Estimates, from a fitted model

ML-estimated Young modulus [GPa]
Cr2.7168Fe0.1132O4 265
ZrYb2 40.7
CdAl2GeAs4 92
CaCrB4 350
Na2SnO2 (sodium stannite) 52
Y0.64Ni0.36C 195
Ni4PtO5 202
Hf0.9Ti0.1B2 (P6/mmm) 547
TmAl11Ge3C6 208
AlSF (Pmmn) 104
Ti2CN2O3 117
YMoSe2 96
Ca2MgN2 125
TaSi0.495C0.495 321
SiMo2 329
AgNbAs2 134
MoAs0.05Nb0.95V 180
Au0.2Ni0.8 182
Mo2S (Pbcn) 185
HfNbTaTiV0.98Mo0.02C5 470
H2Se (hydrogen selenide) 11.1
Ru3C 326
Cu0.9OZn0.1 84
Te6Nb7 (R-3m) 107